Surrogate-model predictions

When P63/mmc Ru(10-11) on 4H SiC(11-20) is calculated with ML-estimated r2SCAN+rVV10 (remark: this method failed a lab check: work of separation), the work of separation is 4.35 J/m².
When Pm-3n Cr3Si(111) on Fm-3m KCl(100) is calculated with ML-estimated r2SCAN+rVV10 (remark: this method failed a lab check: work of separation), the work of separation is 0.53 J/m².